orthorhombic Zr4BC2 (Cmcm), neutral zirconium vacancy (VZr), Zr-rich; ML-r2SCAN; net moment change -0.02 μB
rhombohedral ZnPtO3 (R-3), neutral platinum vacancy (VPt), Pt-rich; ML-r2SCAN; net moment change 1.62 μB
hexagonal Y2PtSi3 (P6/mmm), neutral yttrium vacancy (VY), Y-rich; ML-r2SCAN; net moment change 0.00 μB
orthorhombic CaGa2Te4 (Pnma), neutral calcium vacancy (VCa), Ca-rich; ML-r2SCAN; net moment change 0.00 μB
trigonal ordered MoSe1.5S0.5 (P3m1), neutral selenium vacancy (VSe), Se-rich; ML-r²SCAN+rVV10; net moment change 0.00 μB
orthorhombic In2Cr3O12 (Pbcn), neutral chromium vacancy (VCr), Cr-rich; ML-r2SCAN; net moment change 0.33 μB
KNaGdTaO5 (P4/nmm), neutral O vacancy, O-rich; ML-r2SCAN; net moment change 0.00 μB
NiFeO3 (Pnma), neutral Ni vacancy, Ni-rich; ML-r²SCAN+U; net moment change -3.01 μB
Ca2CrMn2 (Immm), neutral Ca vacancy, Ca-rich; ML-r2SCAN; net moment change 0.08 μB
monoclinic CaIrO3 (calcium iridate) (C2/c), neutral calcium vacancy (VCa), Ca-rich; ML-r2SCAN; net moment change 1.88 μB
monoclinic MgBa2O3 (Cc), neutral magnesium vacancy (VMg), Mg-rich; ML-r2SCAN; net moment change 0.69 μB
Ir3SO8 (P-1), neutral S vacancy, S-rich; ML-r²SCAN+rVV10; net moment change 0.04 μB
rhombohedral Be4HgS5 (R3m), neutral sulfur vacancy (VS), S-rich; ML-r2SCAN; net moment change 0.01 μB
monoclinic ordered BeCu5NiTe3.5Se3.5 (C2), neutral tellurium vacancy (VTe), Te-rich; ML-r2SCAN; net moment change 0.01 μB
tetragonal BaPtAuSn2 (P4/nmm), neutral gold vacancy (VAu), Au-rich; ML-r2SCAN; net moment change 0.00 μB
monoclinic Sr2Au2In (C2/c), neutral indium vacancy (VIn), In-rich; ML-r2SCAN; net moment change 0.00 μB
cubic Ti3RhAl2C (Fd-3m), neutral carbon vacancy (VC), C-rich; ML-r2SCAN; net moment change 0.00 μB
tetragonal In15GeAl4 (P4/mmm), neutral germanium vacancy (VGe), Ge-rich; ML-r2SCAN; net moment change 0.00 μB
MoFe (Pm-3m), neutral Mo vacancy, Mo-rich; ML-r2SCAN; net moment change 0.38 μB
TaVO5 (Pnma), neutral Ta vacancy, Ta-rich; ML-r2SCAN; net moment change 1.08 μB
rhombohedral ZrNi3Al9 (R32), neutral nickel vacancy (VNi), Ni-rich; ML-r2SCAN; net moment change 0.00 μB
rhombohedral CaAlPO (R3m), neutral aluminum vacancy (VAl), Al-rich; ML-r2SCAN; net moment change 1.22 μB
tetragonal LaCuAl3 (I4mm), neutral copper vacancy (VCu), Cu-rich; ML-r2SCAN; net moment change 0.00 μB
trigonal ordered Mg0.8Cd0.2Te (P3m1), neutral magnesium vacancy (VMg), Mg-rich; ML-r²SCAN+rVV10; net moment change 0.02 μB
rhombohedral NaAs2PPbO9 (R3m), neutral oxygen vacancy (VO), O-rich; ML-r2SCAN; net moment change -0.01 μB
rhombohedral Y3ScO6 (R-3), neutral oxygen vacancy (VO), O-rich; ML-r2SCAN; net moment change -0.01 μB
LiNbO3-type magnesium metastannate, neutral tin vacancy (VSn), Sn-rich; ML-r2SCAN; net moment change 0.00 μB
NiWO4 (I41/a), neutral W vacancy, W-rich; ML-r2SCAN; net moment change 0.34 μB
Y2O3 (Ia-3), neutral O vacancy, O-rich; ML-r2SCAN; net moment change 0.00 μB
tetragonal Mg3Sb (I4/mmm), neutral magnesium vacancy (VMg), Mg-rich; ML-r2SCAN; net moment change -0.01 μB
hexagonal CoGe (cobalt monogermanide) (P6/mmm), neutral cobalt vacancy (VCo), Co-rich; ML-r2SCAN; net moment change 0.00 μB
hexagonal La3SiSb5 (P63/mcm), neutral antimony vacancy (VSb), Sb-rich; ML-r²SCAN+rVV10; net moment change -0.01 μB